Crystal & Space group & Case & Method & Remark & Result \\
\hline
SrNi₃Ta₂O₈(OH)₂ & R3̄m & - & ML-hybrid DFT (HSE06) & - & predicted band gap 4.20 eV \\
CeO₂(111)/Cu₃NbSe₄(100) heterointerface & - & - & ML-r2SCAN+rVV10 with HSE06 band edges & - & valence band offset of CeO₂ with respect to Cu₃NbSe₄ -1.94 eV \\
R-3c ScBO3(10-11) on P21/c HfO2(10-1) & - & - & ML-r2SCAN+rVV10 with HSE06 band edges & - & valence band offset of ScBO₃ with respect to HfO₂ -0.62 eV \\
Sr4Sb2O & I4/mmm & Li on Sr's site & ML-r2SCAN+rVV10 with HSE06 band edges & further charges may be stable & (-1/0) defect level above the top of the valence band 0.04 eV \\
CsSc₃Ti₄N₈ & R3̄m & - & ML-r2SCAN+rVV10 & - & E_f -1.85 eV/atom \\
Mn₂Bi₄Pd₂S₉O₃ & I4̄ & - & ML-r2SCAN+U & - & valence-band hole effective mass 2.17 m0 \\
Ba₂TbPSe₂ & P2₁ & - & ML-r2SCAN+rVV10 & without LO-TO splitting & highest optical phonon frequency at Γ 257 cm-1 \\
BeSiN₂ (beryllium silicon nitride) & Pca2₁ & (0 1 0)-oriented surface & ML-DFT (r2SCAN) & - & ionization potential (IP) 6.52 eV \\
Rb₂Pd₃US₆ & Fmmm & - & ML-r2SCAN+U & without LO-TO splitting & highest optical phonon frequency at Γ 355 cm-1 \\
Ba₃La₈ZnF₃₂ & P1 & - & ML-PBE0 & - & predicted band gap 9.19 eV \\
Cs₂LiScAs₂ & Ibam & V_Sc center & ML-r2SCAN with HSE06 band edges & further charges may be stable & (-1/0) defect level above the top of the valence band 0.67 eV \\
W & Im-3m & dilute Nb solute & ML-DFT (r2SCAN) & - & solution energy relative to the elemental solute -0.31 eV \\
VSe₂O₆ & P4cc & - & ML-hybrid DFT (HSE06) & - & optical dielectric constant 3.74 \\
interface of Ge₀.₆₂₅Si₀.₃₇₅ with Ge on a (001) Si₀.₉₆₈₇₅Sn₀.₀₃₁₂₅ substrate & - & - & ML-HSE06 + spin-orbit coupling & this method failed a lab check & valence band offset of Si₀.₃₇₅Ge₀.₆₂₅ with respect to Ge -0.40 eV \\
amorphous Fe41Zr38Zn21 oxide & - & - & ML-r2SCAN+rVV10 & a learned potential made the glass & volumetric mass density 5.44 g cm⁻³ \\
Ni (nickel) & - & Pt in dilute solid solution & ML-DFT (r2SCAN) & - & solution energy relative to the elemental solute -0.13 eV \\
Li6TaF12 & R-3 & (10-11) surface & ML-DFT (r2SCAN) & - & vacuum work function 7.07 eV \\
Ra₂MgSeO₆ & Fm3̄m & at a temperature of 300 K & ML-DFT (r2SCAN) & - & κ_lat without phonon-isotope scattering 7.1 W/(m K) \\
NaTiInNi₃Te₆ & P2₁ & Al_Ti center & ML-hybrid DFT (HSE06) & further charges may be stable & (0/+1) defect level above the top of the valence band 0.20 eV \\
interface of Cd₀.₃₁₂₅Zn₀.₆₈₇₅Se with Zn₀.₅₆₂₅Mg₀.₄₃₇₅S₀.₈₁₂₅Se₀.₁₈₇₅ on a (001) InAs substrate & - & - & ML-HSE06 + spin-orbit coupling & this method failed a lab check & valence band offset of Zn₀.₆₈₇₅Cd₀.₃₁₂₅Se with respect to Zn₀.₅₆₂₅Mg₀.₄₃₇₅S₀.₈₁₂₅Se₀.₁₈₇₅ 0.52 eV \\
SrGa2Se3S & P21/c & - & ML-hybrid DFT (HSE06) & - & predicted band gap 3.13 eV \\
Cs₃Sb (cesium antimonide) & Fm3̄m & V_Sb center, defect formation energy minimized over growth conditions & ML-r2SCAN with HSE06 band edges & further charges may be stable & ΔHf (EF = E_VBM + Eg/2) 0.38 eV \\
Ag on amorphous SiO2 & - & - & ML-DFT (r2SCAN) & a learned potential made the glass & unrelaxed interfacial separation energy per unit area 0.19 J/m^2 \\
body-centered cubic tantalum & - & Ag in dilute solid solution & ML-DFT (r2SCAN) & - & solution energy relative to the elemental solute 1.00 eV \\
TiO₂ (titanium dioxide) & P2₁/c & O vacancy hopping, ion charge: -2, path: the easiest & ML-r2SCAN on a learned potential's paths & - & diffusion energy barrier 0.88 eV \\
monolayer GaSe on Hf(0001) & - & - & ML-r2SCAN+rVV10 & - & unrelaxed separation energy per unit area 4.26 J/m^2 \\
ZnMnTe₂ & Immm & at a temperature of 300 K & ML-DFT (r2SCAN) & - & κ_lat without phonon-isotope scattering 2.97 W/(m K) \\
Y₃CuSnS₇ & P6₃ & - & ML-DFT (r2SCAN) & - & effective mass of electrons 0.82 m0 \\
a-Mg₀.₈Ti₀.₂O₀.₈₇N₀.₂₂–4H-SiC interface & - & - & ML-r2SCAN with hybrid band edges & a learned potential made the glass; this method failed a lab check & electron tunneling barrier -0.14 eV \\
CdP₂(110) with a NiSi₂(111) overlayer & - & - & ML-r2SCAN+rVV10 & this method failed a lab check & work of interfacial separation 1.03 J/m^2 \\
AlGe₂TaO₈ & I4̄2m & - & ML-DFT (r2SCAN) & without LO-TO splitting & highest optical phonon frequency at Γ 869 cm-1 \\
RaScS₂F & P4/mmm & - & ML-DFT (r2SCAN) & - & static k value 22.3 \\